| crystal | symmetry | system | method | remark | donor level (+/0) above Ev [eV] |
|---|---|---|---|---|---|
| CuGa2TeS2 | I-4m2 | Ga on Cu's site | ML-HSE | further charges may be stable | 1.07 |
| ZnCuSeF | Amm2 | vacant Se site (Va_{Se}) | ML-DD-RSH-CAM | further charges may be stable | 1.16 |